Estimated by a model fitted to DFT

Task: estimate the surrogate r2SCAN result for Hf_Zn with a neighbouring V_Zn carrying total charge -2 in zinc-blende ZnTe.
Answer: migration barrier 1.53 eV